Estimated by a model fitted to DFT

Pnma LaBO3(101) on C2/c BiVO4(010) | estimated r2SCAN+rVV10 | ideal work of separation: 1.01 J m⁻²
Fm-3m YH2(111) on P6/mmm TiB2(0001) | estimated r2SCAN+rVV10 | ideal work of separation: 3.18 J m⁻²